Output of a DFT surrogate for real and hypothetical materials (not calculations):

crystal & functional & remark & electron barrier [eV] \\
\hline
film of 3C-Ag(100) on monoclinic copper germanium selenide (010) & ML-r2SCAN+rVV10 with HSE06 band edges & this method failed a lab check & 0.05 \\
film of hexagonal LaCu$_2$(0001) on cubic lanthanum phosphide (100) & ML-r2SCAN+rVV10 with HSE06 band edges & this method failed a lab check & -0.39 \\
film of cubic scandium monosulfide (100) on cubic copper(I) iodide (110) & ML-r2SCAN+rVV10 with HSE06 band edges & this method failed a lab check & 0.99 \\
film of cubic MgPd(110) on orthorhombic AlGaN$_2$(100) [wurtzite (11-20)] & ML-r2SCAN+rVV10 with HSE06 band edges & this method failed a lab check & 2.13 \\
P63/mmc AuSn(10-11) on Pnma SrV2O6(001) & ML-r2SCAN+rVV10 with HSE06 band edges & this method failed a lab check & 0.59 \\
Cmcm BaPd(010) on P3121 GaAsO4(01-12) & ML-r2SCAN+rVV10 with HSE06 band edges & this method failed a lab check & 0.78 \\
film of hexagonal La$_{10}$Si$_8$O$_3$(10-10) on hexagonal molybdenum ditelluride (0001) & ML-r2SCAN+rVV10 with HSE06 band edges & this method failed a lab check & 0.28 \\
film of cubic HoTl(110) on rhombohedral thallium antimony telluride (0001) & ML-r2SCAN+rVV10 with HSE06 band edges & this method failed a lab check; 4f levels left out & -0.24 \\